Ba2SrCaO4 in P2/m | ML-DFT-HSE06 | predicted band gap: 3.65 eV
1L ZrNCl in contact with NiSi2(110) | ML-r²SCAN+rVV10 | work of separation without relaxation: 0.28 J m-2
Y(SH)2Br in P2_1/m, neutral vacancy on the Y sublattice (VY), Y-rich chemical potentials | ML-r²SCAN+rVV10 | E_form: 8.72 eV
amorphous As49Al40La11 oxynitride with 27% N | ML-DFT-HSE06 (remark: a learned potential made the glass) | predicted E_gap (incl. tail states): 3.80 eV
a-SiO2/a-HfO2 heterostructure with a ternary oxide interlayer of 75 cation% Sc and 25 cation% Y | ML-DFT-r2SCAN (remark: a learned potential made the glass; this method failed a lab check; the HfO2 is largely crystalline) | threshold-voltage change (ΔVTH): -0.188 V
SrPdSb in I41md, (110) surface | ML-DFT-PBEsol | work function Φ: 3.72 eV
Sr3V2S8 in C2/m | ML-r²SCAN+rVV10 | formation enthalpy: -1.61 eV atom⁻¹
Co0.58Zr0.36Cr0.06 glass | ML-DFT-r2SCAN (remark: a learned potential made the glass) | mass density: 7.75 g/cm^3
(10-14) YTaC2 surface in R-3m | ML-DFT-r2SCAN | ΔE_CH3* (r2SCAN): 0.22 eV
Na4Ti4Cl3O4F9 in P-1 | ML-DFT-r2SCAN | electron band mass: 10.7 mₑ
a-SiO2/(Be,W)Ox/a-HfO2 (interlayer with Be:W = 50:50 and 3.6×10¹⁴ cations cm⁻²) | ML-DFT-r2SCAN (remark: a learned potential made the glass; this method failed a lab check; the HfO2 is largely crystalline) | threshold-voltage change (ΔVTH): 0.010 V
Ba2GaO3F in P4/nmm | ML-DFT-r2SCAN | formation enthalpy: -2.93 eV atom⁻¹